Crystal & Symmetry & System & Functional & Remark & Result \\
\hline
BaNi$_{2}$OS$_{2}$ & Pmmn & T/K = 300 & ML-DFT-r2SCAN & - & isotopically pure lattice thermal conductivity 3.4 W/(m K) \\
TiSi$_{2}$–CdTe (001) interface & - & - & ML-DFT-r2SCAN & - & interface energy 1.01 J/m² \\
melt-quenched amorphous magnesium strontium oxide (Mg$_{0.65}$Sr$_{0.35}$O) & - & - & ML-DFT-r2SCAN & a learned potential made the glass & static dielectric constant 11.7 \\
Pd$_{16}$Au$_{7}$Ti & Cm & - & ML-DFT-r2SCAN & - & bulk modulus 179 GPa \\